Machine-learning estimates, not calculations

According to surrogate hybrid DFT (HSE06), the (P_In + Na_Zn) complex in monoclinic InGaZnO4 (P2/m, no. 10) (modeled as an ordered alloy) (remark: shallow levels aren't counted) has a trap level Et − Ev (2+/1+) of 0.05 eV. According to ML-hybrid DFT (HSE06), the (O_i + Te_O) complex in alpha-Al2O3 (remark: shallow levels aren't counted) has a trap level Et − Ev (1+/0) of 2.49 eV. According to surrogate hybrid DFT (HSE06), the (Zn_Ga + Ge_Ga) complex in β-Ga2O3 (remark: shallow levels aren't counted) has a trap level Et − Ev (1+/0) of 0.61 eV. At the ML-hybrid DFT (HSE06) level, the (Pt_Si + Au_Si) complex in Si (remark: shallow levels aren't counted) shows a trap level Et − Ev (0/1-) of 0.57 eV. According to ML-hybrid DFT (HSE06), the (W_Zr + Si_Zr) complex in monoclinic ZrO2 (P21/c, no. 14) (remark: shallow levels aren't counted) has a trap level Et − Ev (2-/3-) of 5.19 eV. At the ML-predicted hybrid DFT (HSE06) level, the (Sn_C + As_Si) complex in 4H-SiC (remark: shallow levels aren't counted) shows a trap level Et − Ev (2+/1+) of 0.18 eV. At the ML-predicted hybrid DFT (HSE06) level, the (Sn_Si + O_Si) complex in zinc blende SiGe (modeled as an ordered alloy) (remark: shallow levels aren't counted) shows a trap level Et − Ev (2+/1+) of 0.14 eV. At the estimated hybrid DFT (HSE06) level, the (Sr_Zr + La_Zr) complex in tetragonal ZrSiO4 (I41/amd, no. 141) (remark: shallow levels aren't counted) shows a trap level Et − Ev (1-/3-) of 1.43 eV. According to ML-estimated hybrid DFT (HSE06), the (N_i + F_i) complex in anatase TiO2 (remark: shallow levels aren't counted) has a trap level Et − Ev (1-/2-) of 2.57 eV. At the ML-predicted hybrid DFT (HSE06) level, Nb on La's site next to Y on La's site in hexagonal La2O3 (P-3m1) (remark: shallow levels aren't counted) shows a trap level Et − Ev (1-/2-) of 5.03 eV. At the ML-estimated hybrid DFT (HSE06) level, I on O's site next to interstitial C in Si2N2O (Cmc21) (remark: shallow levels aren't counted) shows a trap level Et − Ev (1+/0) of 3.13 eV. At the surrogate hybrid DFT (HSE06) level, the (Ba_Si + B_Si) complex in β-Si3N4 (P63/m, no. 176) (remark: shallow levels aren't counted) shows a trap level Et − Ev (2-/3-) of 3.37 eV. According to ML-estimated hybrid DFT (HSE06), the (Te_O + F_O) complex in MgO (remark: shallow levels aren't counted) has a trap level Et − Ev (1+/1-) of 6.46 eV. According to ML-hybrid DFT (HSE06), C on Si's site next to Si on O's site in alpha-quartz SiO2 (P3221) (remark: shallow levels aren't counted) has a trap level Et − Ev (3+/2+) of 0.44 eV. At the ML-hybrid DFT (HSE06) level, Al on Sc's site next to Be on Sc's site in cubic Sc2O3 (Ia-3) (remark: shallow levels aren't counted) shows a trap level Et − Ev (0/1-) of 1.2 eV. According to ML-predicted hybrid DFT (HSE06), the (Mo_Ge + K_Ge) complex in quartz-type GeO2 (remark: shallow levels aren't counted) has a trap level Et − Ev (2+/1+) of 0.62 eV. According to ML-hybrid DFT (HSE06), the (v_O + Mo_Zn) complex in ZnO (remark: shallow levels aren't counted) has a trap level Et − Ev (3+/2+) of 0.8 eV. According to estimated hybrid DFT (HSE06), Se on O's site next to interstitial H in monoclinic HfO2 (P21/c) (remark: shallow levels aren't counted) has a trap level Et − Ev (1+/1-) of 4.04 eV. According to estimated hybrid DFT (HSE06), the (Ti_Ga + C_Ga) complex in GaAs (remark: shallow levels aren't counted) has a trap level Et − Ev (2+/1+) of 0.4 eV. According to ML-predicted hybrid DFT (HSE06), the (Fe_B + F_As) complex in cubic BAs (remark: shallow levels aren't counted) has a trap level Et − Ev (1-/2-) of 1.78 eV. According to ML-hybrid DFT (HSE06), Sr on In's site next to Zn on In's site in zinc-blende InP (F-43m) (remark: shallow levels aren't counted) has a trap level Et − Ev (0/2-) of 0.43 eV. According to estimated hybrid DFT (HSE06), the (P_N + Hf_Al) complex in AlN (remark: shallow levels aren't counted) has a trap level Et − Ev (1+/0) of 4.6 eV. According to ML-hybrid DFT (HSE06), the (Sb_Hf + Ge_Hf) complex in monoclinic HfZrO4 (Pc, no. 7) (modeled as an ordered alloy) (remark: shallow levels aren't counted) has a trap level Et − Ev (1-/3-) of 4.34 eV. At the ML-predicted hybrid DFT (HSE06) level, a complex of a vanadium interstitial defect and an In antisite on the O site in bixbyite In2O3 (Ia-3, no. 206) (remark: shallow levels aren't counted) shows a trap level Et − Ev (6+/2+) of 1.02 eV. According to ML-hybrid DFT (HSE06), the (v_B + Li_B) complex in h-BN (P63/mmc, no. 194) (remark: shallow levels aren't counted) has a trap level Et − Ev (1+/0) of 0.94 eV. According to surrogate hybrid DFT (HSE06), the (Cl_i + Br_Te) complex in CdTe (remark: shallow levels aren't counted) has a trap level Et − Ev (2+/0) of 0.23 eV. According to ML-predicted hybrid DFT (HSE06), N on S's site next to Zr on Mo's site in 2H-MoS2 (P63/mmc) (remark: shallow levels aren't counted) has a trap level Et − Ev (2-/3-) of 1.27 eV. At the ML-predicted hybrid DFT (HSE06) level, the (N_i + P_Y) complex in cubic Y2O3 (Ia-3, no. 206) (remark: shallow levels aren't counted) shows a trap level Et − Ev (1+/0) of 3.36 eV. According to ML-hybrid DFT (HSE06), Ba on C's site next to Sn on C's site in C (Fd-3m) (remark: shallow levels aren't counted) has a trap level Et − Ev (1-/2-) of 4.76 eV. According to ML-hybrid DFT (HSE06), Fe on La's site next to interstitial F in rhombohedral LaAlO3 (R-3c) (remark: shallow levels aren't counted) has a trap level Et − Ev (0/1-) of 1.34 eV. According to ML-estimated hybrid DFT (HSE06), Si on Ga's site next to interstitial Co in wurtzite GaN (P63mc) (remark: shallow levels aren't counted) has a trap level Et − Ev (3+/2+) of 0.78 eV. According to ML-estimated hybrid DFT (HSE06), the (Zn_Sn + Ca_Sn) complex in rutile SnO2 (P42/mnm, no. 136) (remark: shallow levels aren't counted) has a trap level Et − Ev (2-/3-) of 2.07 eV.